Surrogate-model predictions

La2O2Se (01-11) covered by Mo (110) was studied in estimated r2SCAN+rVV10 (remark: this method failed a lab check: work of separation), where its work of separation equals 1.54 J/m². Within estimated r2SCAN+rVV10, BeTe (110) covered by Bi2O2Se (103) is found to have a work of separation of 0.7 J/m².